Estimates from a network trained on simulations for known or invented materials:

crystal & symmetry & method & elastic constant (C44) [GPa] \\
\hline
In3 Pd4 Zn1 & P4/mmm, No. 123 & ML-r²SCAN & 61.7 \\
Ge1 Li2 O8 P2 & P2$_1$/c, No. 14 & ML-r2SCAN+U & 48.5 \\
Pd1 Pt4 & R$\bar{3}$m, No. 166 & ML-r²SCAN & 45.9 \\
Al1 Mn6 Nb3 Te18 & P$\bar{3}$1m, No. 162 & ML-r2SCAN+rVV10 & 14.4 \\
Nb2 Pd1 Ru2 & Immm, No. 71 & ML-r²SCAN & 79.0 \\
Ag3 Ca1 Pd4 & P4/mmm, No. 123 & ML-r²SCAN & 58.1 \\
Mn3 Nb2 O8 & P2$_1$/c, No. 14 & ML-r2SCAN+U & 44.7 \\
In2 Ni1 Sr2 & C2/m, No. 12 & ML-r²SCAN & 23.1 \\
Ir8 Mg1 Sr3 & R3m, No. 160 & ML-r²SCAN & 51.6 \\
Ba1 Cs6 O12 Pu2 Sr3 & C2, No. 5 & ML-r2SCAN+U and HSE06 & 21.7 \\
Ga1 S9 Sc2 Se1 Sm5 & Cmmm, No. 65 & ML-r²SCAN & 28.4 \\
Y2Au2As3 & C2/m & ML-r²SCAN & 40.8 \\
Cu1 Ga1 Mg2 & P4/mmm, No. 123 & ML-r²SCAN & 45.2 \\
F1 Pr1 Te1 & P4/nmm, No. 129 & ML-r²SCAN & 37.5 \\
HfCu3 & P63/mmc & ML-r²SCAN & 37.5 \\
Be6 Cd9 Se5 V25 & I4/mmm, No. 139 & ML-r²SCAN & 43.4 \\
Ca3 Ga3 Ni1 Si2 & P$\bar{6}$2m, No. 189 & ML-r²SCAN & 67.7 \\
Cr3 Se5 Tl1 & Pm, No. 6 & ML-r²SCAN & 27.2 \\
C$_4$H$_{12}$O$_{10}$Sr & C2, No. 5 & ML-r2SCAN+rVV10 & 13.5 \\
Ca17 Ga2 Mg15 Pt3 & C2/m, No. 12 & ML-r²SCAN & 24.0 \\
Ag1 Mg4 Ni2 Pd1 & R$\bar{3}$m, No. 166 & ML-r²SCAN & 32.8 \\
Sc3Sb2S & P-3m1 & ML-r2SCAN+rVV10 & 64.1 \\
Ni2 Si3 W1 & Pmc2$_1$, No. 26 & ML-r²SCAN & 123.4 \\
Co4 Ni7 & P$\bar{1}$, No. 2 & ML-r²SCAN & 120.5 \\